ML-r2SCAN+rVV10 predicts that the (001) MnFe2S4 surface [I-42m] (from the bulk band edges) has an E_vac − E_VBM of 6.35 eV.
ML-r2SCAN+D3 predicts that germanium-arsenic-selenium glass (9 at.% Ge, 52 at.% As and 39 at.% Se) (remark: a learned potential made the glass) has an energy of formation (E_form) of 0.00 eV per atom.
ML-r2SCAN gives the (130) BaCuScS3 surface [Cmcm] an E_vac − E_VBM of 4.00 eV.
ML-r2SCAN gives Cs2KBa3GeSe4 [P-1] an effective hole mass of 5.4 m_e.
ML-r2SCAN+rVV10 gives amorphous Zn39Al27Hf20Si14 oxide (remark: a learned potential made the glass) a formation energy relative to the pure elements of -2.77 eV per atom.
ML-r2SCAN gives iron-titanium-boron glass (50 at.% Fe, 36 at.% Ti and 14 at.% B) (remark: a learned potential made the glass; the modulus is about 15% above a fully relaxed glass's) a modulus of elasticity in tension of 134 GPa.
an ML model of a dielectric-dependent hybrid + SOC predicts that BaxSr1−xHfO3 (x = 0.5)/KxNa1−xSbO3 (x = 0.5), (001) orientation, at the in-plane lattice constant of K0.5Ag0.5Ta0.5Nb0.5O3 (remark: this method failed a lab check) has a conduction band offset (second layer relative to the first layer) of -3.98 eV.
ML-r2SCAN gives Ti12SiNi3Ir2Pt2 [P21] a bulk modulus B of 178 GPa.
ML-RPBE predicts that the (011) CaAl2Te2Se2 surface [Cccm] has a RPBE adsorption energy of CO of -0.32 eV.
ML-r2SCAN gives TaCo2Sb [P4/mmm] an E_form of 0.05 eV per atom.
ML-RPBE predicts that the (10-11) ZrSiO3 surface [R-3] has an Ead of S using RPBE of -0.91 eV.
ML-r2SCAN predicts that Ru3Ta7O20 [Amm2] has a bulk modulus B of 247 GPa.
ML-r2SCAN gives the (001) Ta2Zn2C3 surface [C2/m] a surface energy per unit area of 0.93 J/m^2.
ML-r2SCAN+rVV10 gives monolayer PtSe2 on Zr(0001) an unrelaxed work of separation W_sep of 3.23 J/m^2.
ML-r2SCAN+rVV10 predicts that the (101) surface of Rb3SmSb2 [Cmce] (remark: 4f levels left out) has an E_vac − E_VBM of 2.65 eV.
ML-r2SCAN gives the (0001) germania surface [P3221] an E_vac − E_VBM of 8.92 eV.
ML-r2SCAN+D3 predicts that gallium-germanium-sulfur glass (12 at.% Ga, 22 at.% Ge and 66 at.% S) (remark: a learned potential made the glass) has an energy of formation (E_form) of -0.37 eV per atom.
ML-r2SCAN+rVV10 gives the NbS2/monolayer SnO junction an unrelaxed work of separation W_sep of 0.30 J/m^2.
ML-HSE06 + SOC predicts that AlP1−xSbx (x = 0.125)/Al0.1875Ga0.8125As0.5625P0.4375, (001) orientation, at the in-plane lattice constant of GaAs0.125P0.875 (remark: this method failed a lab check) has a valence band offset (first layer relative to the second layer) of -0.28 eV.
ML-DD-RSH-CAM gives a P-on-Sc antisite defect (PSc) in In3ScP4 [P-43m] (remark: further charges may be stable) a (+1/0) donor level above the valence band of 1.33 eV.
ML-r2SCAN predicts that Zr3Zn4Ga2 [C2/m] (remark: without LO-TO splitting) has a highest optical phonon frequency at Γ of 287 cm-1.
ML-RPBE gives the (211) Y2MgPd9 surface [P4/mmm] a RPBE adsorption energy of OH of -0.58 eV.
ML-r2SCAN+rVV10 with HSE06 band edges gives the monoclinic MoO2(10-1)/orthorhombic ZnSiN2(100) interface (remark: this method failed a lab check) a Schottky barrier height for electrons of 2.78 eV.
ML-r2SCAN+rVV10 gives Sc26.4Te11.3O62.3 glass (remark: a learned potential made the glass) a modulus of elasticity in tension of 93 GPa.